Estimates for ideal, clean interfaces

Compound; Functional; Remark; Result
Pm-3m CsCl(100)/I-42d CuAlTe2(001) junction; ML-estimated r2SCAN+rVV10; -; work of separation per unit area 0.94 J/m2
Pm-3m LaB6(111)/Pm-3m TmTl(110) junction; ML-estimated r2SCAN+rVV10; -; work of separation per unit area 1.91 J/m2
P6/mmm YB2(11-20) on F-43m CdS(100); ML-estimated r2SCAN+rVV10; this method failed a lab check: work of separation; work of separation per unit area 1.86 J/m2
Fm-3m La(111)/Pnma ThS2(001) junction; ML-estimated r2SCAN+rVV10; this method failed a lab check: work of separation; work of separation per unit area 1.77 J/m2
P63/mcm Y5Ge3(10-10)/Immm V3B4(110) junction; ML-estimated r2SCAN+rVV10; -; work of separation per unit area 3.12 J/m2
I4/mcm TlInSe2(100)/P63/mmc MoTe2(0001) junction; ML-estimated r2SCAN+rVV10; -; work of separation per unit area 0.23 J/m2
Pbcn Mo2C(101)/P4/mcc NbTe4(110) junction; ML-estimated r2SCAN+rVV10; -; work of separation per unit area 2.4 J/m2
Pm-3m TbZn(111)/P42/nmc HfO2(001) junction; ML-estimated r2SCAN+rVV10; this method failed a lab check: work of separation; work of separation per unit area 1.84 J/m2
Cmcm Fe3Al2Si4(010)/P63/mcm Ti5Si3(10-10) junction; ML-estimated r2SCAN+rVV10; -; work of separation per unit area 3.62 J/m2
Pnma SrRuO3(100)/Fm-3m Co2FeSi(110) junction; ML-estimated r2SCAN+rVV10; -; work of separation per unit area 3.45 J/m2
K(110) on CaO(110) (rock salt structure); ML-estimated r2SCAN+rVV10; this method failed a lab check: a work of adhesion's change between two substrates; interface separation energy 0.63 J/m2
Ccce AuSn4(010) on P6/mmm YB2(10-11); ML-estimated r2SCAN+rVV10; -; work of separation per unit area 1.86 J/m2